crystal & space group & case & method & remark & result \\
\hline
I4/m Nb5Se4(110) on Fd-3m MgAl2O4(100) & - & - & ML-r2SCAN+rVV10 & this method failed a lab check & work of separation W$_{sep}$ 1.30 J m-2 \\
melt-quenched amorphous Se$_{0.36}$Sn$_{0.25}$Si$_{0.22}$Te$_{0.17}$ & - & - & an ML model of a learned potential & - & ρ 4.45 g/cc \\
ordered Mg$_{0.5}$Zn$_{0.5}$Sn & R-3m, rhombohedral & - & ML-r²SCAN & - & ω$_p$ 8.31 eV \\
melt-quenched amorphous Nb$_{0.53}$Ti$_{0.21}$Ta$_{0.19}$Zr$_{0.07}$O$_{2.36}$ & - & - & ML-r²SCAN & a learned potential made the glass & dielectric constant κ (static) 23.9 \\
MnNBr$_3$ & C2/m, monoclinic & bromine–nitrogen anti-site defect pair, charge: 0 & ML-r²SCAN & - & defect formation energy E$_{form}$ of a closely spaced antisite pair 3.97 eV \\
Sm$_3$RuGa$_3$ & C2/m, monoclinic & (110) facet & ML-r2SCAN+rVV10 & - & γ$_{surf}$ 1.30 J m-2 \\
MnMo$_2$O$_3$F$_4$ & Pmn2$_1$, orthorhombic & - & ML-HSE06+D3 & - & predicted bandgap 2.12 eV \\
melt-quenched amorphous As$_{0.37}$Nb$_{0.32}$Se$_{0.31}$ & - & - & ML-r²SCAN & a learned potential made the glass & dielectric constant κ (static) 17.9 \\
O$_2$BAs & I-42d, tetragonal & - & ML-DD-RSH-CAM with spin-orbit coupling & - & predicted bandgap 2.06 eV \\
ZnVAs2O7 & P21/c & (011) surface & ML-r2SCAN+U+rVV10 & - & γ$_{surf}$ 0.64 J m-2 \\
PbSiS4 & I-4 & Pb and Si on each other's sites, charge: 0 & ML-r²SCAN & - & defect formation energy E$_{form}$ of a closely spaced antisite pair 2.00 eV \\
Cu$_3$Ir & P6$_3$/mmc, hexagonal & (0001) facet & ML-r²SCAN & - & r²SCAN adsorption energy of H$_2$O -0.51 eV \\
strontium aluminum tantalate & Fm-3m, cubic & Sr vacancy migration, ion charge: 2, path: the easiest & ML-HSE06 on a learned potential's paths & - & migration energy 4.25 eV \\
melt-quenched amorphous silicon yttrium aluminum oxynitride (Y/(Si+Y+Al) = 0.23, Al/(Si+Y+Al) = 0.2, N/(N+O) = 0.27) & - & - & an ML model of a learned potential & - & ρ 3.34 g/cc \\
Ti2Ir2InAs & I-42d & - & ML-r²SCAN & - & ε(0) 30.6 \\
Pd$_3$Be in contact with HfO$_2$ & - & - & ML-r²SCAN & a learned potential made the glass; this method failed a lab check & WF_eff 4.58 eV \\
C$_4$TeSe$_2$S & R3m, rhombohedral & (11-20) facet & ML-r²SCAN & - & ionisation energy 5.21 eV \\
MgFe$_4$V$_2$O$_{12}$ & Cm, monoclinic & - & ML-r2SCAN+U & - & bulk modulus K 130 GPa \\
TaZn$_3$Bi$_{12}$ & R-3, rhombohedral & - & ML-r²SCAN & - & heat of formation 0.15 eV/atom \\
Pt$_7$AgSb$_2$ & I4/mmm, tetragonal & - & ML-r²SCAN & - & modulus of elasticity in shear 47.2 GPa \\
MgCr$_2$Pd$_8$ & C2/m, monoclinic & - & ML-r²SCAN & - & ω$_p$ 2.37 eV \\
Mg$_4$CdH$_6$F$_{10}$ & P-3m1, trigonal & - & ML-r²SCAN & - & effective mass of electrons 0.93 mₑ \\
SiSe2 & Ibam & F on Se's site & ML-DD-RSH-CAM & further charges may be stable & (+/0) defect level above the top of the valence band 1.60 eV \\
LuOCl in bilayer form & - & - & ML-r2SCAN+rVV10 & this method failed a lab check & ideal work of separation 0.295 J m-2 \\